# Predictions of a model fitted to DFT for possibly hypothetical materials (not simulated directly)

amorphous La49Pd26Hf25 oxide / ML-r2SCAN meta-GGA (remark: a learned potential made the glass) / zero-frequency dielectric constant 21.2
amorphous Ti70Ta27Pb3 oxide / ML-r2SCAN meta-GGA (remark: a learned potential made the glass) / zero-frequency dielectric constant 27.4
amorphous BaHfAlOx (Ba:Hf:Al = 44:30:26) / ML-r2SCAN meta-GGA (remark: a learned potential made the glass) / zero-frequency dielectric constant 13.5
amorphous La68Al32 oxynitride with 40% N / ML-r2SCAN meta-GGA (remark: a learned potential made the glass) / zero-frequency dielectric constant 24.3
amorphous Te-B-Al-O-N (cation ratio Te:B:Al = 47:42:11, N/(N+O) = 0.06) / ML-r2SCAN meta-GGA (remark: a learned potential made the glass) / zero-frequency dielectric constant 11.3
amorphous Ge–Sb–Se–S (16 at.% Ge, 23 at.% Sb, 14 at.% Se and 47 at.% S) / ML-r2SCAN meta-GGA (remark: a learned potential made the glass) / zero-frequency dielectric constant 12.5
amorphous Hf60Mg25Zr15 oxide / ML-r2SCAN meta-GGA (remark: a learned potential made the glass) / zero-frequency dielectric constant 18.5
amorphous Si-Ca-O-N (cation ratio Si:Ca = 96:4, N/(N+O) = 0.66) / ML-r2SCAN meta-GGA (remark: a learned potential made the glass) / zero-frequency dielectric constant 7.45
amorphous MgGaSiOx (Mg:Ga:Si = 40:33:27) / ML-r2SCAN meta-GGA (remark: a learned potential made the glass) / zero-frequency dielectric constant 8.7
amorphous germanium silicon hafnium oxide (Ge0.53Si0.35Hf0.12O2) / ML-r2SCAN meta-GGA (remark: a learned potential made the glass) / zero-frequency dielectric constant 5.86
amorphous NbSiOx (Nb:Si = 63:37) / ML-r2SCAN meta-GGA (remark: a learned potential made the glass) / zero-frequency dielectric constant 12.3
amorphous Sc73Au27 oxide / ML-r2SCAN meta-GGA (remark: a learned potential made the glass) / zero-frequency dielectric constant 20.1